Values estimated by a neural network for materials that may not exist (not first-principles results)

We ran ML-r2SCAN on Ni$_{2}$ScZn$_{2}$ [I4/mmm, No. 139] and found that its minimum unscreened plasma energy over polarizations is 4.77 eV.
We ran ML-r2SCAN on CuRuZn$_{3}$ [Cmcm, No. 63] and found that its minimum unscreened plasma energy over polarizations is 3.60 eV.